# Approximate values from a learned model

Bi2KO2Cl7 (C2/c), (010) facet, from the bulk band edges by ML-hybrid DFT (HSE06) → IP 8.11 eV
Fe2PdO5 (C2/c), (110) facet, from the bulk band edges by ML-r2SCAN+rVV10 → IP 6.78 eV
LaRa2SbO6 (P2_1/c), (001) facet, from the bulk band edges by ML-DFT (r2SCAN) → IP 4.26 eV
ScAgSeS (R3m), (11-20) facet, from the bulk band edges by ML-hybrid DFT (HSE06) → IP 5.74 eV